At the ML-DFT (r2SCAN) level, V_Nb^{×} in Au4WNiNb4Pr2 in I4/mmm (μ_Nb at the Nb-rich limit) shows a formation energy of 1.95 eV.
According to ML-DFT (r2SCAN), V_Se^{×} in As4P2Se9 in Immm (μ_Se at the Se-rich limit) has a formation energy of 0.68 eV.
According to ML-DFT (r2SCAN), V_O^{×} in double perovskite TaDySr2O6 (μ_O at the O-rich limit) has a formation energy of 7.14 eV.
According to ML-DFT (r2SCAN), Vac_V^{×} in InCrVC in P-3m1 (μ_V at the V-rich limit) has a formation energy of 3.07 eV.
According to ML-r2SCAN+rVV10, a neutral W vacancy in LiDyW2O8 in P2/c (W-rich) has a formation energy of 13.16 eV.
At the ML-DFT (r2SCAN) level, Vac_N^{×} in Cr3VTi22Sc7N33 in Cm (μ_N at the N-rich limit) shows a formation energy of 1.53 eV.
According to ML-DFT (r2SCAN), V_Bi^{×} in Bi2PdSr3 in Pnma (μ_Bi at the Bi-rich limit) has a formation energy of 2.98 eV.
According to ML-DFT (r2SCAN), V_Ti^{×} in Ti4ScRa5O15 in Cm (μ_Ti at the Ti-rich limit) has a formation energy of 12.14 eV.
According to ML-DFT (r2SCAN), V_Tl^{×} in TlMn3C in Pm-3m (μ_Tl at the Tl-rich limit) has a formation energy of 1.75 eV.
According to ML-r2SCAN+rVV10, V_Se^{×} in Si2MoSe6 in P6_3/mcm (μ_Se at the Se-rich limit) has a formation energy of 2.11 eV.
According to ML-DFT (r2SCAN), V_Te^{×} in HfSrTeO6 in P6_3/m (μ_Te at the Te-rich limit) has a formation energy of 10.56 eV.
According to ML-DFT (r2SCAN), V_Bi^{×} in Bi3Ir2Zr3 in P-62m (μ_Bi at the Bi-rich limit) has a formation energy of 1.29 eV.
At the ML-DFT (r2SCAN) level, Vac_Ga^{×} in Pd9Ag6Ga3V2Nb in I4/mmm (μ_Ga at the Ga-rich limit) shows a formation energy of 2.19 eV.
At the ML-DFT (r2SCAN) level, V_N^{×} in Zr4AlN3 in P6_3/mmc (μ_N at the N-rich limit) shows a formation energy of 3.72 eV.
According to ML-DFT (r2SCAN), V_Ir^{×} in Ir17Hf6 in P-6m2 (μ_Ir at the Ir-rich limit) has a formation energy of 1.37 eV.
At the ML-r2SCAN+rVV10 level, V_Se^{×} in UCu4Ba2Se6 in P2_1/c (μ_Se at the Se-rich limit) shows a formation energy of 3.29 eV.